Neural-network predictions for possibly hypothetical materials

Q: What does ML-r2SCAN+rVV10 give for Sr2GaGeP (P21/m) (at 300 K)?
A: The isotopically pure lattice thermal conductivity is 2.7 W/(m K).

Q: What does ML-r²SCAN give for orthorhombic Ag$_{3}$TaTe$_{2}$S$_{2}$ (Cmm2, No. 35) (at T = 300 K)?
A: The isotopically pure lattice thermal conductivity is 1.8 W/(m K).

Task: estimate the ML-r²SCAN result for NdOBr (P4/nmm).
Answer: mean lattice thermal conductivity with one isotope of each element at 300 K by the Boltzmann equation in r2SCAN 6 W/(m K)

Q: What does ML-r²SCAN give for tetragonal thulium pyrosilicate (P4$_{1}$2$_{1}$2, No. 92) (at T = 300 K)?
A: The isotopically pure lattice thermal conductivity is 6 W/(m K).